Learned estimates of DFT results for known or invented materials:

Calculations on Fe on Zn's site in Ca2ZnS3 [P-3m1] with ML-DD-RSH-CAM (remark: further charges may be stable) yield a transition level above valence band (0/-1) of 3.2 eV.
With ML-r²SCAN+rVV10 with HSE06 band edges, we obtain for tellurium on the yttrium site (TeY) in InYTe₃ [R3m] (remark: further charges may be stable) a transition level above valence band (0/-1) of 0.6 eV.
With ML-r²SCAN+rVV10 with HSE06 band edges, we obtain for a vacancy on the tin sublattice (VSn) in P₂SnTe₂Se [Cmc2₁] (remark: further charges may be stable) a transition level above valence band (0/-1) of 0.1 eV.
With ML-DD-RSH-CAM, we obtain for zirconium incorporated on the scandium sublattice (ZrSc) in yttrium scandate [P6₃cm] (remark: further charges may be stable) a transition level above valence band (0/-1) of 5.8 eV.
With ML-r²SCAN+rVV10 with HSE06 band edges, we obtain for carbon incorporated on the selenium sublattice (CSe) in SnBeAg₂Se₄ [I-42m] (remark: further charges may be stable) a transition level above valence band (0/-1) of 0.4 eV.
With ML-HSE06, we obtain for vanadium incorporated on the magnesium sublattice in Bi₂MgBa₂ [Cmc2₁] (remark: further charges may be stable) a transition level above valence band (0/-1) of 0.9 eV.
Calculations on interstitial H in La2WO6 [Pmn21] with ML-DD-RSH-CAM (remark: further charges may be stable) yield a transition level above valence band (0/-1) of 4.9 eV.
Calculations on manganese incorporated on the aluminum sublattice (MnAl) in Al₄SiO₈ [C2/m] with ML-HSE06 (remark: further charges may be stable) yield a transition level above valence band (0/-1) of 3.1 eV.
Calculations on nitrogen incorporated on the phosphorus sublattice (NP) in In₄AsP₃ [Amm2] with ML-HSE06 (remark: further charges may be stable) yield a transition level above valence band (0/-1) of 1.4 eV.
Calculations on vanadium incorporated on the molybdenum sublattice in P-phase copper(I) tetrathiomolybdate with ML-r²SCAN+rVV10 with HSE06 band edges (remark: further charges may be stable) yield a transition level above valence band (0/-1) of 0.6 eV.
With ML-r²SCAN with HSE06 band edges, we obtain for silicon on the oxygen site (SiO) in Si₂O₃Cl₂ [I-42d] (remark: further charges may be stable) a transition level above valence band (0/-1) of 5.1 eV.
With ML-HSE06, we obtain for lithium incorporated on the germanium sublattice (LiGe) in germanium telluride [R3m] (remark: further charges may be stable) a transition level above valence band (0/-1) of 0.0 eV.